Values estimated by a neural network for possibly hypothetical materials:

tetragonal CoGa₃ (001) deposited on orthorhombic BaZnOS (010) / ML-r²SCAN+rVV10 (remark: this method failed a lab check) / interface separation energy: 0.89 J/m2
Y₂Ru₃Si₅ (space group Ibam, orthorhombic), one ruthenium and one silicon atom with their lattice sites swapped, charge: 0 / ML-r2SCAN meta-GGA / formation energy of a close antisite pair: 2.27 eV
fcc Cu (110)/hexagonal CaTa₄O₁₁ (112̄2) contact / ML-r²SCAN+rVV10 with HSE06 band edges (remark: this method failed a lab check) / n-type SBH: 1.23 eV
melt-quenched amorphous ZrO₂–GeO₂–La₂O₃ (51.4 mol% ZrO₂, 34.3 mol% GeO₂, 14.3 mol% La₂O₃) / ML-r2SCAN meta-GGA (remark: a learned potential made the glass) / static relative permittivity: 18.4
cubic YB₁₂ (110) deposited on cubic Ar (111) / ML-r²SCAN+rVV10 (remark: this method failed a lab check) / interface separation energy: 0.18 J/m2
TlAs₂O₆ (space group P3̄1m, trigonal), 300 K / ML-r2SCAN meta-GGA / lattice thermal conductivity without isotope scattering: 6.5 W/mK
Y₄Ga₂O (space group P2₁/m, monoclinic) / ML-HSE06 hybrid DFT / predicted VBM–CBM gap: 0.00 eV
RbMnP (space group P4/nmm, tetragonal) / ML-HSE06 hybrid DFT / predicted VBM–CBM gap: 1.84 eV